Estimates, from a fitted model

# ML-estimated melting temperature T_m [K]; ML-estimated energy of formation [eV/atom]; ML-estimated highest optical phonon frequency [wavenumbers]
Li2CuF4, 964, -2.65, 634
Li8TiO6, 1392, -2.39, 694
Sc0.11Ti0.89N, 2844, -1.80, 634
IF3, 355, -1.33, 601
PtSi2, 1438, -0.44, 398
H6I5, 240, -0.10, 1965